Estimates, from a fitted model

For each compound: ML-estimated Debye temperature [K]; ML-estimated thermal conductivity [W/(m K)]; ML-estimated modulus of elasticity [GPa]; ML-estimated coefficient of thermal expansion [10⁻⁶/K]
Nd0.53Sr0.47TiO3, 521 3.50 224 10.9
SrIn0.69Ga0.31Ge, 232 4.04 68 17.3
Mn3SnS2O7, 360 1.99 77 10.4
Pd2InTi, 238 8.5 102 15.2
Al2OTi6, 463 4.36 172 11.0
ZrHfS, 336 17.9 186 8.4
CeRuSi0.8B1.2, 332 4.24 167 8.0
tetragonal Cd11Yb (I41/amd), 193 31.4 66 25.1